Estimates for ideal, clean interfaces

compound  theory  remark  result
palladium(100) covered by Pt₃Si(111̄)  estimated r2SCAN+rVV10  -  work of interfacial separation 3.56 J m⁻²
Im-3m Na(100) on R-3m NaInSe2(10-14)  estimated r2SCAN+rVV10  this method failed a lab check: work of separation  work of interfacial separation 0.69 J m⁻²
Cu3Au(111) on BaO(110) (rock salt structure)  estimated r2SCAN+rVV10  this method failed a lab check: a work of adhesion's change between two substrates  work of separation (WoS) 1.13 J m⁻²
lithium iodide (100) covered by molybdenum diboride (101̄1)  estimated r2SCAN+rVV10  this method failed a lab check: work of separation  work of interfacial separation 0.85 J m⁻²